- Sc2F7 (Imma): ML-r2SCAN+U predicted band-gap energy 2.62 eV
- a-Al64N30H6 (2.889 g/cm3): ML-r2SCAN+rVV10 (remark: a learned potential made the glass) Young modulus 229 GPa